ZnWSiN4 (R3m) was studied in ML-r²SCAN, where its bulk modulus B equals 202 GPa. tetragonal ordered Ta1.5Nb0.5Te (P4mm) was studied in ML-r²SCAN+D4, where its bulk modulus B equals 65 GPa. Within ML-r²SCAN+rVV10, tetragonal (HXe)(BO) (P4/mmm) is found to have a bulk modulus B of 32 GPa. hexagonal YP6W7C2 (P6_3/mmc) was studied in ML-GGA-PBEsol, where its bulk modulus B equals 233 GPa. Within ML-r²SCAN, tetragonal Zr4SiAs (P4/mcc) is found to have a bulk modulus B of 134 GPa. orthorhombic MnAl2TeO8 (Cmmm) was studied in ML-r²SCAN+U, where its bulk modulus B equals 227 GPa. tetragonal Y4ZrZn4Cu10Au (I-4m2) was studied in ML-r²SCAN, where its bulk modulus B equals 105 GPa. monoclinic LiAl7Zn2InAu3 (Pm) was studied in ML-r²SCAN, where its bulk modulus B equals 91 GPa. triclinic SrCu6NiSn (P-1) was studied in ML-r²SCAN, where its bulk modulus B equals 99 GPa. Within ML-r²SCAN, hexagonal CaAgPb (P6_3mc) is found to have a bulk modulus B of 47 GPa. Within ML-r²SCAN, triclinic Y8Al3Ga3Se6S9 (P-1) is found to have a bulk modulus B of 52 GPa. Within ML-r²SCAN+rVV10, monoclinic Na2La8SmTe10 (C2/c) is found to have a bulk modulus B of 52 GPa. orthorhombic ZnAu12Si12 (Pmmm) was studied in ML-r²SCAN, where its bulk modulus B equals 108 GPa. Within ML-r²SCAN+rVV10, rhombohedral BiSb (bismuth antimonide) (R3m) is found to have a bulk modulus B of 39 GPa. Within ML-r²SCAN, Fe23O32 (Cm) is found to have a bulk modulus B of 182 GPa. monoclinic (NO)F·4HF (Cc) was studied in ML-r²SCAN+rVV10, where its bulk modulus B equals 17 GPa. CrPd2Pt2 (R-3m) was studied in ML-r²SCAN, where its bulk modulus B equals 202 GPa. Within ML-r²SCAN, orthorhombic LaTaCuSi (Pmmm) is found to have a bulk modulus B of 105 GPa. HgMg2Te3 (P-3m1) was studied in ML-GGA-PBEsol, where its bulk modulus B equals 49 GPa. Within ML-r²SCAN+rVV10, orthorhombic CaPb3S4 (Cmmm) is found to have a bulk modulus B of 61 GPa. trigonal CaMgRh2Ga2 (P-3m1) was studied in ML-r²SCAN, where its bulk modulus B equals 86 GPa. orthorhombic Na4SmErTlInS8 (Pna2_1) was studied in ML-r²SCAN, where its bulk modulus B equals 42 GPa. Within ML-r²SCAN, tetragonal ordered BeSnAs1.5P0.5 (P4_3) is found to have a bulk modulus B of 70 GPa. orthorhombic SrZr4C3N2 (Fmmm) was studied in ML-r²SCAN, where its bulk modulus B equals 189 GPa.